Predictions of a model fitted to DFT

At the ML-r2SCAN+rVV10 with HSE06 band edges level, AlInAs₂(100) [P-4m2] [zincblende (110)] on GeO₂(110) [P4₂/mnm] shows a valence offset (film less substrate) of 2.8 eV.